A fitted model's guesses for possibly hypothetical materials (not calculations).

[ML-r2SCAN+rVV10] Sr2SnP2 [Cmc21]: G-modulus = 25.8 GPa